Crystal, Space group, Method, Remark, Result
CaNiP2O7, P21/c, ML-HSE, -, predicted energy gap 5.5 eV
amorphous Zn49Sn34Ni17 oxide, -, ML-r2SCAN+rVV10, a learned potential made the glass, elastic modulus 112 GPa
Ga in Ag at 400 K, -, ML-r²SCAN, -, grain boundary segregation free energy -0.2 eV
triclinic CsKHfSnSe5, "P-1, no. 2", ML-r²SCAN, -, incompressibility 19 GPa
PbSnO3–YInO3 heterointerface grown on PbTiO3(001), -, an ML model of a dielectric-dependent hybrid with spin–orbit coupling, this method failed a lab check, conduction-band edge of the second layer above that of the first layer 1.4 eV
Ta2Mn3WO12, P21/c, ML-HSE, -, predicted energy gap 1.9 eV
InSr3Pd8, R3m, ML-r²SCAN, -, ΔH_f -0.6 eV/atom
monoclinic C7H4BrN, "P21/c, no. 14", ML-r2SCAN+rVV10, -, electron band mass 5 m0